Machine-learning estimates for materials that may not exist (not first-principles results).

When a calcium monovacancy in calcium thioaluminate (CaAl₂S₄) (R-3m) is calculated with ML-HSE06 hybrid DFT (remark: further charges may be stable), the acceptor ionization energy (1-/0) is 0.74 eV. We ran ML-r2SCAN+rVV10, quasi-harmonic to first order on ZnIn2SeS3 (P2/m) and found that its mean linear thermal expansion coefficient at 300 K from r2SCAN is 8.3 ppm/K. When Ga₂Ag₄SnAsSe₈ (Cc) is calculated with ML-r2SCAN+rVV10, the shear modulus is 11.7 GPa. We ran ML-r2SCAN+rVV10 on the (01-12) surface plane of LiTlBaMg(AsO₄)₂(SO₄) (P-3) and found that its E_vac − E_VBM is 7.31 eV. We ran ML-r2SCAN meta-GGA on KNaSb₂Se₄ (P1) and found that its shear modulus is 6.8 GPa. When the (110) surface of Mg2Si3Ir3 (I41/a) is calculated with ML-r2SCAN meta-GGA, the E_vac − EF is 3.97 eV. When zinc hopping between interstitial positions in zinc oxide (ZnO) (P6₃mc) (ion charge: 2, path: the easiest) is calculated with ML-r2SCAN on a learned potential's paths, the diffusion barrier is 0.32 eV. When CsRbC8N10 (C2) is calculated with ML-r2SCANh, the estimated Eg is 5.15 eV. When the amorphous Ti₀.₉Lu₀.₁O₁.₉₅–ML WSe₂ interface is calculated with ML-r2SCAN with hybrid band edges (remark: a learned potential made the glass; this method failed a lab check), the band offset CBM(Ti₀.₉Lu₀.₁O₁.₉₅) − CBM(WSe₂) is -0.23 eV. When amorphous Ba₀.₃₉Te₀.₃₁Se₀.₃ is calculated with ML-r2SCAN+rVV10 (remark: a learned potential made the glass), the E is 28.4 GPa. When amorphous Si55Zr18Al14C13 oxynitride with 24% N is calculated with ML-r2SCAN meta-GGA (remark: a learned potential made the glass), the static k value is 7.9. We ran ML-HSE06 hybrid DFT on iodine at the tellurium position in Li₃GaAgBiTeS₄ (Cc) (remark: further charges may be stable) and found that its acceptor ionization energy (1-/0) is 1.87 eV. When two-layer MnPTe₃ is calculated with ML-r2SCAN+rVV10 (remark: this method failed a lab check), the ideal work of separation is 0.286 J/m2. When the (010) surface plane of Tl₆Cd₂Br₃Cl₇ (Cm) is calculated with ML-r2SCAN+rVV10, the E_surf is 0.27 J/m2. When the Al₃Ir/amorphous SiO₂ interface is calculated with ML-r2SCAN meta-GGA (remark: a learned potential made the glass), the work of separation W_sep without relaxation is 0.92 J/m2. When the interface of Ca₀.₅Pb₀.₅SnO₃ with SrSnO₃ grown on LaScO₃(001) is calculated with an ML model of a dielectric-dependent hybrid+SOC (remark: this method failed a lab check), the band offset VBM(Ca₀.₅Pb₀.₅SnO₃) − VBM(SrSnO₃) is 1.31 eV. We ran ML-r2SCAN, quasi-harmonic to first order on LiAcUO₅ (C2/c) and found that its mean linear thermal expansion coefficient at 300 K from r2SCAN is 8.7 ppm/K. We ran ML-r2SCAN meta-GGA on amorphous Nb84Ba8B8 (remark: a learned potential made the glass) and found that its ΔEf is 0.19 eV atom⁻¹. We ran ML-r2SCAN+rVV10 with HSE06 band edges on cubic ZrMo₂ (110) on trigonal Ge₂As₂Te₅ (0001) (remark: this method failed a lab check) and found that its n-type SBH is 0.13 eV. We ran an ML model of a dielectric-dependent hybrid+SOC on SrHf0.25Sn0.75O3/CaZrO3 on SrTiO3(001) (remark: this method failed a lab check) and found that its band offset CBM(CaZrO₃) − CBM(SrHf₀.₂₅Sn₀.₇₅O₃) is 0.84 eV. We ran ML-HSE06 hybrid DFT on LiAl2AsS2 (I-4m2) and found that its ΔEf is -1.13 eV atom⁻¹. We ran ML-HSE06 hybrid DFT on melt-quenched amorphous S-As-Si-Ga (15 at.% As, 13 at.% Si and 5 at.% Ga, balance S) (remark: a learned potential made the glass) and found that its estimated E_gap (excl. tail states) is 2.96 eV. When the (1-10) surface plane of Gd₅(SeO₄)₄ (P-1) is calculated with an ML model of the study of adsorption in HSE06 (starting from r2SCAN+rVV10's structures), the HSE06 adsorption energy of O is 2.91 eV. We ran ML-r2SCAN+rVV10 on the hexagonal RhTe (10-11)/cubic Au (100) interface (remark: this method failed a lab check) and found that its work of separation W_sep is 1.75 J/m2.